Approximate values from a learned model (not first-principles results)

1. amorphous Fe42B40Zr12Ga6: ML-r2SCAN meta-GGA (remark: a learned potential made the glass; the modulus is about 15% above a fully relaxed glass's) modulus of elasticity 191 GPa